Surrogate-model predictions

* Fd3̄m ZnGa₂O₄(110) on a Fm3̄m SnF₃(110) substrate: surrogate r²SCAN+rVV10 W_sep 1.29 J/m²
* I4/mcm CoSn₂(110) on a P3̄m1 La₂O₂S(0001) substrate: surrogate r²SCAN+rVV10 (remark: this method failed a lab check: work of separation) W_sep 0.64 J/m²
* Fm3̄m HfN(100) on a P3̄m1 BaMg₂P₂(0001) substrate: surrogate r²SCAN+rVV10 (remark: this method failed a lab check: work of separation) W_sep 1.02 J/m²
* P3̄m1 TiS₂(0001) on a P6₃/mmc K₃Bi(0001) substrate: surrogate r²SCAN+rVV10 W_sep 0.86 J/m²
* I4̄2d ZnSnAs₂(100) on an I4/mmm Ba₂PbO₄(001) substrate: surrogate r²SCAN+rVV10 W_sep 1 J/m²
* C2/m Ni3Sn4(100) on Pm-3m HfIr3(100): surrogate r²SCAN+rVV10 W_sep 4.09 J/m²
* P4₂/mnm CrO₂(110) on a Pm3̄m KMgF₃(110) substrate: surrogate r²SCAN+rVV10 (remark: this method failed a lab check: work of separation) W_sep 0.43 J/m²
* P4₂/mnm TiO₂(100) on a R3̄ ZnPtF₆(123̄2) substrate: surrogate r²SCAN+rVV10 W_sep 0.64 J/m²
* P-3m1 Er2O2Se(01-11) on Cmcm Ta3N5(001): surrogate r²SCAN+rVV10 W_sep 1.34 J/m²
* I4₁/amd Sn(110) on a Fm3̄m Pb(111) substrate: surrogate r²SCAN+rVV10 W_sep 1.07 J/m²
* P63/mmc NiSb(10-10) on Pnma NiGe(101): surrogate r²SCAN+rVV10 W_sep 1.77 J/m²
* Pnma Ni2Ge(101) on Fm-3m ScS(100): surrogate r²SCAN+rVV10 W_sep 1.89 J/m²
* C2/m Zn2V2O7(111) on P-3m1 ZrS2(0001): surrogate r²SCAN+rVV10 W_sep 0.22 J/m²
* Fm3̄m Rh(111) on a C2/m AlNbO₄(201̄) substrate: surrogate r²SCAN+rVV10 (remark: this method failed a lab check: work of separation) W_sep 0.84 J/m²
* Ce(111) coating on PdSi(111): surrogate r²SCAN+rVV10 (remark: this method has passed no lab check, and failed one on pairs that react) W_sep 2.95 J/m²
* P6₃/mmc SrAgP(101̄0) on a F4̄3m GaP(110) substrate: surrogate r²SCAN+rVV10 W_sep 0.68 J/m²
* P63/mmc Cd(0001) on P21/c Ba2TiO4(010): surrogate r²SCAN+rVV10 (remark: this method failed a lab check: work of separation) W_sep 0.6 J/m²
* I4/mcm Mo₅Si₃(100) on a Pm3̄n V₃Sb(100) substrate: surrogate r²SCAN+rVV10 W_sep 4.44 J/m²
* I4/mmm Pt₂Si(112) on a P6/mmm ScB₂(112̄0) substrate: surrogate r²SCAN+rVV10 W_sep 3.72 J/m²
* P4/mmm FePt(101) on an Im3̄m Ta(111) substrate: surrogate r²SCAN+rVV10 W_sep 4.42 J/m²
* Pnma ZrGe(001) on a Pnma PtGe(001) substrate: surrogate r²SCAN+rVV10 W_sep 2.07 J/m²
* Os(0001) coating on LiCl(001): surrogate r²SCAN+rVV10 (remark: this method failed a lab check: a work of adhesion's change between two substrates) W_sep 0.44 J/m²
* I-43d Y2C3(110) on Amm2 BaTiO3(010): surrogate r²SCAN+rVV10 (remark: this method failed a lab check: work of separation) W_sep 2.01 J/m²
* Cmcm Pd3S(001) on Fd-3m NdPt2(100): surrogate r²SCAN+rVV10 W_sep 3.09 J/m²
* P3̄m1 CaI₂(0001) on a P6₃mc ZnS(0001)B substrate: surrogate r²SCAN+rVV10 W_sep 0.21 J/m²
* Im-3m Cs(110) on Pm-3m CuAu3(100): surrogate r²SCAN+rVV10 W_sep 1.14 J/m²
* P63/mmc Pt2B(0001) on Pnma TiSi(110): surrogate r²SCAN+rVV10 W_sep 3.47 J/m²
* C2/c BiO₂(100) on a Cmc2₁ Ge₂ON₂(110) substrate: surrogate r²SCAN+rVV10 W_sep 1.86 J/m²
* P6̄m2 MoP(101̄0) on a Fm3̄m LaSe(100) substrate: surrogate r²SCAN+rVV10 W_sep 2.28 J/m²
* I4/mcm TiSb₂(112) on a Fm3̄m Pd(100) substrate: surrogate r²SCAN+rVV10 W_sep 3.4 J/m²
* C2/m TaAs₂(201̄) on a P3̄m1 CaCd₂Sb₂(101̄1) substrate: surrogate r²SCAN+rVV10 (remark: this method failed a lab check: work of separation) W_sep 0.83 J/m²
* Pna2₁ CdP₂(100) on a Pnma NaMgF₃(010) substrate: surrogate r²SCAN+rVV10 W_sep 0.54 J/m²